Calculated results with some random noise added

Task: estimate the approximate HSE06 result for Cd on Ga's site next to F on N's site in wurtzite GaN.
Answer: complex binding energy with E_F at mid-gap 1.88 eV